tetragonal LaLu3Ni2(103) surface [P4/mmm]
functional: ML-r2SCAN
surface energy γ: 1.06 J m-2

monoclinic Ac2AlRhO6(121) surface [P2_1/m]
functional: ML-r2SCAN
valence band maximum below the vacuum level: 4.76 eV

hexagonal Hf5Ge3N [P6_3/mcm], Ge_Hf–Hf_Ge double antisite, charge: 0
functional: ML-r2SCAN
antisite pair formation energy (nearby sites): 5.30 eV

monoclinic Li5SnP3 [P2_1/c]
functional: ML-r2SCAN
CBM effective mass: 0.75 m_0

K2CdTe2 [Ibam]
functional: ML-r2SCAN+rVV10
shear modulus μ: 7.6 GPa

orthorhombic Sc2ZnCr2Mo2O16 [Pmn2_1]
functional: ML-r2SCAN+rVV10
CBM effective mass: 4.7 m_0

tetragonal Rh2MnPd4Ge3 [P-4m2]
functional: ML-r2SCAN
shear modulus μ: 45.8 GPa

rhombohedral KAcTe2(11-23) surface [R-3m]
functional: ML-r2SCAN+rVV10
valence band maximum below the vacuum level: 4.74 eV